Approximate values from a learned model (not simulated directly):

BTa3O9 (P21/m), paired B-on-Ta and Ta-on-B antisites, charge: 0 by ML-DFT-r2SCAN -> energy to exchange two nearby atoms 3.31 eV
CoNiSi (Pnma), paired Co-on-Ni and Ni-on-Co antisites, charge: 0 by ML-DFT-r2SCAN -> energy to exchange two nearby atoms 0.02 eV
Zn3Sn (P-1), paired Zn-on-Sn and Sn-on-Zn antisites, charge: 0 by ML-DFT-r2SCAN -> energy to exchange two nearby atoms 0.27 eV
TiS (P4/nmm), S and Ti on each other's sites, charge: 0 by ML-DFT-r2SCAN -> energy to exchange two nearby atoms 5.38 eV
FeCd10B3 (Fm-3m), paired Cd-on-Fe and Fe-on-Cd antisites, charge: 0 by ML-DFT-r2SCAN -> energy to exchange two nearby atoms 1.85 eV
CaHf2MnBi2Se9 (P1), paired Mn-on-Ca and Ca-on-Mn antisites, charge: 0 by ML-DFT-r2SCAN -> energy to exchange two nearby atoms 0.10 eV
MgPd4Au3 (I4/mmm), paired Au-on-Pd and Pd-on-Au antisites, charge: 0 by ML-DFT-r2SCAN -> energy to exchange two nearby atoms 0.12 eV
MnSn2S4 (C2/m), paired Mn-on-Sn and Sn-on-Mn antisites, charge: 0 by ML-r2SCAN+rVV10 -> energy to exchange two nearby atoms 0.52 eV
Sc5P4S (I4/m), S and P on each other's sites, charge: 0 by ML-DFT-r2SCAN -> energy to exchange two nearby atoms 0.23 eV
ordered GeTe0.5S0.5 (Pmc21), paired S-on-Te and Te-on-S antisites, charge: 0 by ML-r2SCAN+rVV10 -> energy to exchange two nearby atoms -0.10 eV
NbAs (P63/mmc), paired As-on-Nb and Nb-on-As antisites, charge: 0 by ML-DFT-r2SCAN -> energy to exchange two nearby atoms 6.58 eV
TiIr2Ru (Immm), paired Ti-on-Ir and Ir-on-Ti antisites, charge: 0 by ML-DFT-r2SCAN -> energy to exchange two nearby atoms 0.73 eV
Gd3Al50Ga7C (R-3), paired Al-on-Ga and Ga-on-Al antisites, charge: 0 by ML-DFT-r2SCAN -> energy to exchange two nearby atoms 0.01 eV
La3Y3Al22 (Cm), paired Al-on-La and La-on-Al antisites, charge: 0 by ML-DFT-r2SCAN -> energy to exchange two nearby atoms 2.13 eV
Lu3Ru (Pbam), Ru and Lu on each other's sites, charge: 0 by ML-DFT-r2SCAN -> energy to exchange two nearby atoms 4.36 eV
In6ISn2 (C2/c), paired In-on-Sn and Sn-on-In antisites, charge: 0 by ML-DFT-r2SCAN -> energy to exchange two nearby atoms 0.03 eV